Source of all values: a machine-learned model estimating the named method's output, not calculations or measurements. Some random noise has been added.

The predicted Eb for neutral pair from neutral constituents (> 0 is attractive) for the boron–gallium complex (B_Si–Ga_Si) in Si-I, using ML-hybrid DFT (HSE06), is -0.05 eV.
ML-hybrid DFT (HSE06) puts the E_b (neutral defects, isolated defects minus complex) for W in an interstitial position neighboring Ge-site Fe in zincblende Si0.5Ge0.5 (F-43m, ordered alloy) at about 2.01 eV.
We report the ML-hybrid DFT (HSE06) complex binding energy (neutral pair from neutral constituents, positive means attraction) for a Sr_Ge-W_i pair in diamond-cubic Ge (Fd-3m) as about 2.2 eV.
Within ML-hybrid DFT (HSE06), the binding energy of the complex (neutral pair from neutral constituents, isolated defects minus complex) for the tantalum interstitial neighboring a substitutional arsenic impurity at the germanium site in zinc-blende SiGe (F-43m, an ordered alloy) comes to 0.1 eV.
Q: What is the ML-hybrid DFT (HSE06) binding energy (positive if they attract) (between neutral defects) for the Na-W pair (Naᵢ–Wᵢ) in zinc-blende Si₀.₅Ge₀.₅ (ordered alloy structure)? A: about 0.7 eV.
With the ML-hybrid DFT (HSE06) functional, the pairing energy for neutral defects (positive if bound) for the Zr_Si-Re_Si complex in diamond cubic Si works out to 2.1 eV.
[ML-hybrid DFT (HSE06)] The complex binding energy for neutral defects (energy released on pairing) for a pair made of interstitial boron and interstitial hafnium in zinc-blende Si<sub>0.5</sub>Ge<sub>0.5</sub> (ordered mixed crystal) is about 1.7 eV.
Within the ML-hybrid DFT (HSE06) approximation, the total cluster binding energy for the vacancy-centred NTe2V cluster in diamond cubic elemental silicon (Fd$\bar{3}$m) (remark: all defects neutral) takes the value 8.3 eV.
Note that the ML-hybrid DFT (HSE06) attachment energy (one extra neutral interstitial joining a neutral cluster, positive if bound) for one oxygen atom in an interstitial position attached to a vacancy with four Mg on neighbouring lattice sites in diamond-cubic Ge (Fd-3m) is about 5.2 eV.
The short answer is that the ML-hybrid DFT (HSE06) total association energy (energy released when the vacancy and all dopants come together, all species neutral) for a monovacancy with one Se and three B substituted in its first shell in diamond-cubic germanium is 2.76 eV.
ML-hybrid DFT (HSE06) predicts the attachment energy (one extra neutral interstitial joining a neutral cluster, positive if bound) for tantalum at an interstitial site bound to a single NV defect in diamond-cubic germanium to be 4.9 eV.
The binding energy (positive if they attract) (between neutral defects) that ML-hybrid DFT (HSE06) assigns to a substitutional Al impurity neighboring vanadium at an interstitial site in α-germanium is 1.4 eV.
The ML-hybrid DFT (HSE06) E_bind for neutral defects (positive means attraction) for the Ni_Ge-Pd_i complex in diamond-cubic germanium (Fd-3m) is 1.5 eV.
What does ML-hybrid DFT (HSE06) give for the E$_b$ (energy released on pairing) for neutral pair from neutral constituents of the C-Ti pair (C$_\text{i}$–Ti$_\text{i}$) in diamond cubic Si? 1.7 eV.
Question: For a defect pair of a Pd interstitial and an Au interstitial in diamond cubic silicon (Fd-3m), what is the complex binding energy (neutral pair from neutral constituents, > 0 is attractive) in ML-hybrid DFT (HSE06)? Answer: 1.25 eV.
Modelling a defect pair of a substitutional phosphorus impurity at the germanium site and the vanadium interstitial in zinc-blende SiGe (atomically ordered alloy) with ML-hybrid DFT (HSE06), one finds that the complex binding energy (positive if bound) for neutral pair from neutral constituents is about 0.6 eV.
